ScTiCu2Bi2S2 (Pm-3), Cu migration by the vacancy mechanism, charge: 2, path: the easiest / ML-HSE06 on a learned potential's paths / migration energy barrier 0.5 eV
ThTe2I2 (P-1), V_I migration, ion charge: -1, path: the easiest / ML-r2SCAN+rVV10 on a learned potential's paths / migration energy barrier 0.9 eV
NbBaO3 (Pm-3m), V_O migration, path: the easiest / ML-r2SCAN on a learned potential's paths / migration energy barrier 2.2 eV
Fe2CoO4 (Fd-3m), Fe interstitial migration, ion charge: 2, path: the easiest / ML-r2SCAN on a learned potential's paths / migration energy barrier 0.9 eV
Ra2MgMoO6 (R-3m), Ra migration by the vacancy mechanism, charge: 2, path: the easiest / ML-r2SCAN+U on a learned potential's paths / migration energy barrier 3.0 eV
HfNa2GeO5 (P4/nmm), Hf interstitial migration, ion charge: 1, path: the easiest / ML-r2SCAN on a learned potential's paths / migration energy barrier 1.5 eV
GaSc7O12 (I4/mmm), V_O migration, ion charge: -2, path: the easiest / ML-HSE06 on a learned potential's paths / migration energy barrier 1.0 eV
CoSbS3 (P-1), Co interstitial migration, ion charge: 3, path: the easiest / ML-HSE06 on a learned potential's paths / migration energy barrier 0.9 eV
Li2MgZnP2 (I-42d), Li migration by the vacancy mechanism, charge: 3, path: the easiest / ML-HSE06 on a learned potential's paths / migration energy barrier 0.6 eV
CdGa4As4Se (R3m), Cd migration by the vacancy mechanism, charge: 2, path: the easiest / ML-r2SCAN on a learned potential's paths / migration energy barrier 0.9 eV
Ga2Sr3O6 (Cmmm), V_O migration, ion charge: -2, path: the easiest / ML-HSE06 on a learned potential's paths / migration energy barrier 0.5 eV
AlSi2 (I4/mmm), V_Si migration, path: the easiest / ML-r2SCAN on a learned potential's paths / migration energy barrier 0.4 eV
Y2Sn2Se7 (Fd-3m), Se migration by the vacancy mechanism, charge: -2, path: the easiest / ML-HSE06 on a learned potential's paths / migration energy barrier 0.7 eV
Cu2SiSe3 (Cmc21), Cu interstitial migration, ion charge: 1, path: the easiest / ML-r2SCAN on a learned potential's paths / migration energy barrier 0.1 eV
Zr6C4P (Cmcm), C migration by the vacancy mechanism, path: the easiest / ML-r2SCAN on a learned potential's paths / migration energy barrier 3.5 eV
SnMg2O4 (P4122), Mg interstitial migration, ion charge: 2, path: the easiest / ML-HSE06 on a learned potential's paths / migration energy barrier 0.6 eV
RhCo4Ni4S8 (F-43m), Ni interstitial migration, path: the easiest / ML-r2SCAN+rVV10 on a learned potential's paths / migration energy barrier 0.5 eV
Ga3InP4 (P-43m), Ga interstitial migration, ion charge: 3, path: the easiest / ML-r2SCAN on a learned potential's paths / migration energy barrier 1.1 eV
CdAlCa6SiAs12 (P21/c), V_Si migration, ion charge: 1, path: the easiest / ML-HSE06 on a learned potential's paths / migration energy barrier 1.4 eV
VRbCs2O4 (P21/m), v_Cs migration, ion charge: 2, path: the easiest / ML-HSE06 on a learned potential's paths / migration energy barrier 0.5 eV
Cs2SbAsS6 (R-3m), Cs migration by the vacancy mechanism, charge: 3, path: the easiest / ML-HSE06 on a learned potential's paths / migration energy barrier 0.6 eV
LaTl2P2 (P63/mmc), Tl migration by the interstitial mechanism, path: the easiest / ML-r2SCAN+rVV10 on a learned potential's paths / migration energy barrier 0.3 eV
Fe9Ca2O13 (C2/m), O interstitial migration, path: the easiest / ML-r2SCAN on a learned potential's paths / migration energy barrier 0.9 eV
ZnCdPrKS4 (P3m1), V_K migration, ion charge: 2, path: the easiest / ML-HSE06 on a learned potential's paths / migration energy barrier 0.8 eV
SnZr3O8 (I-42m), O migration by the vacancy mechanism, charge: -2, path: the easiest / ML-HSE06 on a learned potential's paths / migration energy barrier 0.4 eV
CuLaBaS3 (Pnma), V_La migration, ion charge: 1, path: the easiest / ML-r2SCAN on a learned potential's paths / migration energy barrier 2.0 eV
WNa5SbS8 (I-4), V_W migration, ion charge: 1, path: the easiest / ML-r2SCAN on a learned potential's paths / migration energy barrier 1.3 eV
ZrSnO4 (P-1), V_O migration, ion charge: -2, path: the easiest / ML-HSE06 on a learned potential's paths / migration energy barrier 0.9 eV
Tb5O10Zr2F3 (C2/m), V_F migration, ion charge: -1, path: the easiest / ML-HSE06 on a learned potential's paths / migration energy barrier 1.0 eV
RbAgZrSe3 (P21/m), Zr migration by the interstitial mechanism, charge: 2, path: the easiest / ML-HSE06 on a learned potential's paths / migration energy barrier 1.2 eV
Ga4AuAgLi2O8 (P2/m), V_O migration, ion charge: -2, path: the easiest / ML-r2SCAN on a learned potential's paths / migration energy barrier 1.5 eV
Ta6Mg3O11 (P-3m1), V_Mg migration, ion charge: 2, path: the easiest / ML-r2SCAN on a learned potential's paths / migration energy barrier 1.3 eV